{"formula": "TbB12 (terbium dodecaboride)", "sg": "Fm-3m", "xc": "ML-r²SCAN", "shear modulus G [GPa]": 214}
{"formula": "Nb19Ge5", "sg": "Pmmm", "xc": "ML-r²SCAN", "shear modulus G [GPa]": 67}